1L-MoTe2 supported on titanium diselenide / ML-r2SCAN+rVV10 with HSE06 band edges (remark: this method failed a lab check) / n-type Schottky barrier height 1.38 eV
R-3m LiPb(10-11) on P43212 ZnP2(001) / ML-r2SCAN+rVV10 with HSE06 band edges (remark: this method failed a lab check) / n-type Schottky barrier height 0.77 eV
LiPb2LaCl8 (space group P2/m) / ML-r2SCAN+rVV10 / effective hole mass 1.30 m0
Im-3m Li(110) on Cmcm Ca3VN3(100) / ML-r2SCAN+rVV10 (remark: this method failed a lab check) / interface separation energy 1.04 J m⁻²
amorphous Mg53Zr21Ti19Sr7 oxide / ML-r2SCAN+rVV10 (remark: a learned potential made the glass) / mass per unit volume 3.98 g/cm3
GdY3O6 (space group C2), at 300 K / ML-r²SCAN / κ_lat without phonon-isotope scattering 10.7 W/(m·K)
La2MgCoBiC5 (space group P4/mmm) / ML-r2SCAN+rVV10 / bulk modulus K 102 GPa
monolayer BiOCl on Au(110) / ML-r2SCAN+rVV10 with HSE06 band edges (remark: this method failed a lab check) / n-type Schottky barrier height -0.09 eV
Ru2TaMoO8 (space group Imm2) / ML-r²SCAN / heat of formation -1.93 eV atom⁻¹
Zn2AuSbO6 (space group Ibca) / an ML model of an optimally tuned hybrid with spin-orbit coupling / estimated band gap E_g 3.50 eV
Al0.125Ga0.875As0.5625Sb0.4375/In0.1875Al0.8125As0.8125Sb0.1875 heterojunction grown on In0.35Ga0.65As(001) / ML-HSE06 + SOC (remark: this method failed a lab check) / conduction band discontinuity ΔE_c (positive if higher in In0.1875Al0.8125As0.8125Sb0.1875) 0.20 eV
nitinol–InAlAs2(110) interface / ML-r²SCAN / interfacial energy per unit area (γ_int) 0.33 J m⁻²